ML-r²SCAN predicts that monoclinic ScAuMgO₃ (space group P2₁/m) has a mh* of 1.03 m₀.
ML-r²SCAN predicts that orthorhombic ZnO₂ (space group Pna2₁) has a mh* of 2.20 m₀.